A fitted model's guesses for real and hypothetical materials

Within ML-r2SCAN+rVV10 shifted to the HSE06 gap, orthorhombic ScGeSeF5 (space group Imma) is found to have a double refraction for 589 nm light of 0.26. Within ML-r2SCAN+U, triclinic Sc3MnAg3Ge2Cl18 (space group P-1) is found to have a magnetic moment per atom of 0.078 μB/atom. Within ML-DFT-r2SCAN, tetragonal MgZnCo8CuRu (space group I4/mmm) is found to have an ωp,min of 4.22 eV. tetragonal K9Na4Ag4Cl17 (space group I4/mmm) was studied in ML-DFT-r2SCAN, where its energy separation ΔE to the next valence band equals 0.004 eV. tetragonal Ho4Ir3Pd (space group P4/mmm) was studied in ML-DFT-r2SCAN (remark: 4f moments left out), where its d ln M/d ln V equals 5.21. rhombohedral La8Pt3Ag (space group R-3m) was studied in ML-r2SCAN+rVV10, where its C44 equals 11.2 GPa. Within ML-DFT-r2SCAN, tetragonal Zr6In9Co6As2Rh4 (space group P4/mbm) is found to have an ε2^inter(0.5 eV) of 41.1. Within ML-DFT-r2SCAN, tetragonal NbCrPd2 (space group P4/mmm) is found to have a real permittivity ε′ at 633 nm of 1.8.